Estimated by a model fitted to DFT

At the surrogate HSE06 level, the 1NN complex of C occupying one O site with P substituting for In in bixbyite In2O3 shows a pair binding energy at total charge +2 of 2.96 eV.
According to ML-HSE06, Ge at a site normally held by Al and a single Fe atom replacing Al on neighbouring sites in sapphire (Al2O3) has a pair binding energy for a Fermi level at the valence band's top of -0.96 eV.
According to estimated HSE06, La in place of one Al atom beside Cd at an Al site in wurtzite AlN has a Fermi-level-dependent binding energy at mid-gap of 0.01 eV.
According to surrogate HSE06, a nearest-neighbor pair of an O interstitial and an extra, interstitial K atom in quartz (SiO2) (space group P3221) has a neutral-state association energy of 5.04 eV.
At the estimated HSE06 level, Ga on Si's site next to interstitial N in zinc-blende SiGe (space group F-43m) (an ordered alloy) shows a pair binding energy at total charge -2 of -0.37 eV.
At the ML-predicted HSE06 level, C on O's site next to Mo on Ga's site in β-Ga2O3 shows a binding energy (positive if they attract) (C_O(+2) + Mo_Ga(+1) → C_O–Mo_Ga(+3)) of -0.03 eV.
According to surrogate HSE06, Nb on the Ga sublattice and B occupying one Ga site side by side in In0.5Ga0.5As, with In and Ga in alternate (001) planes (the real alloy is mostly random) has a binding energy (positive if they attract) (Fermi level at mid-gap) of -0.02 eV.
At the ML-estimated HSE06 level, substitutional Y on the Ga site in the first coordination shell of substitutional F on the N site in alpha-GaN shows a binding energy (positive if they attract) (Fermi level at mid-gap) of 0.51 eV.
According to ML-predicted HSE06, the Mg_Ga-Cr_i complex in zinc-blende GaAs has a charge-neutral pair binding energy of 1.55 eV.
According to surrogate HSE06, the O interstitial and Cd substituting for Zr on neighbouring sites in monoclinic ZrO2 (space group P21/c) has a binding energy (attraction positive) for Cd_Zr(-2) + O_i(-2) → Cd_Zr–O_i(-4) of -0.45 eV.
At the surrogate HSE06 level, the N interstitial as a nearest neighbour of an interstitial Na atom in diamond cubic Si (space group Fd-3m) shows a Fermi-level-dependent binding energy at mid-gap of 0.91 eV.
At the surrogate HSE06 level, a nearest-neighbor pair of substitutional Nb on the Y sublattice and Mo in place of one Y atom in cubic Y2O3 (space group Ia-3) shows a binding energy (positive if they attract) (between neutral defects) of 0.5 eV.
At the ML-estimated HSE06 level, the Ba_B-F_i complex in bulk hexagonal BN shows a reaction energy gain for Ba_B(+1) + F_i(-1) → Ba_B–F_i(0) of 3.19 eV.
At the estimated HSE06 level, the Lu_Ga-V_P pair in zinc-blende GaP (space group F-43m) shows a binding energy (attraction positive) for Lu_Ga(0) + v_P(-2) → Lu_Ga–v_P(-2) of 1.08 eV.
At the ML-predicted HSE06 level, substitutional F on the O site next to one Ge atom in place of a host In atom in InGaZnO4 (space group P2/m) (an ordered alloy) shows a binding energy (positive if they attract) (Fermi level at the conduction band's bottom) of -0.33 eV.
According to ML-estimated HSE06, P on Si's site next to interstitial Cl in 4H-SiC has a complex binding energy for total charge +2 of -0.32 eV.
According to estimated HSE06, the Mn_Hf-Ni_i pair in monoclinic HfO2 has a binding energy for E_F pinned at the conduction band's bottom of 0.66 eV.
According to ML-predicted HSE06, a complex of Li replacing a Si atom and Sr at a Si site in Si2N2O (space group Cmc21) has a binding energy in the neutral charge state of 2.88 eV.
At the ML-estimated HSE06 level, a complex of Sr in place of one Al atom and a H interstitial in rhombohedral LaAlO3 shows a binding energy (Fermi level at mid-gap) of 0.45 eV.
According to ML-predicted HSE06, the Cl_S-F_S complex in 2H-MoS2 has a binding energy (positive if they attract) (Cl_S(0) + F_S(0) → Cl_S–F_S(0)) of 0.49 eV.
According to ML-HSE06, the Cd_W-O_Se pair in 2H-WSe2 has a binding energy with pair and constituents neutral of 0.59 eV.
At the ML-estimated HSE06 level, the first-neighbour pair formed by Se on the P sublattice and Na on the In sublattice in ZB InP shows a binding energy at E_F = mid-gap of 1.01 eV.
According to ML-estimated HSE06, a Cr_i interstitial beside a Lu atom occupying a Zr site in HfZrO4 (space group Pc) (an ordered alloy) has an association energy for Lu_Zr(-1) + Cr_i(0) → Lu_Zr–Cr_i(-1) of 0.18 eV.
According to estimated HSE06, a complex of the Li_i defect and a single Be interstitial at nearest-neighbour separation in C (space group Fd-3m) has a Fermi-level-dependent binding energy at the conduction band's bottom of 1.82 eV.
According to estimated HSE06, a C atom occupying an O site paired with Na on the Zn site in wurtzite ZnO (space group P63mc) has a binding energy (positive if they attract) (between neutral defects) of 1.64 eV.
According to ML-estimated HSE06, a nearest-neighbor pair of a Cl atom at an interstitial site and Ta at a Be site in wurtzite BeO has a binding energy (positive if they attract) (between neutral defects) of 3.76 eV.
According to ML-estimated HSE06, the Sn_Si-C_i complex in beta-Si3N4 has a binding energy with the Fermi level at mid-gap of 0.47 eV.
According to estimated HSE06, a nearest-neighbor pair of a Sb atom occupying a Zn site and Ga on the Se site in zinc-blende ZnSe (space group F-43m) has a binding energy evaluated at the valence band's top of -0.03 eV.
At the estimated HSE06 level, the 1NN complex of substitutional Mg on the Ti site with the Cl-on-O substitution in anatase TiO2 shows a Fermi-level-dependent binding energy at the host's own trapped hole's level of -0.28 eV.
According to ML-predicted HSE06, the Re_Ca substitutional defect paired with a single Zr atom replacing Ca at nearest-neighbour distance in CaF2 (space group Fm-3m) has a binding energy (positive if they attract) (between neutral defects) of 1.28 eV.
According to estimated HSE06, a Zn_Ge substitution beside As at a Ge site in rutile GeO2 (space group P42/mnm) has a binding energy evaluated at mid-gap of 1.05 eV.
According to ML-predicted HSE06, the K_La-Li_i pair in hexagonal La2O3 has a fixed-charge binding energy (q = +1) of 0.33 eV.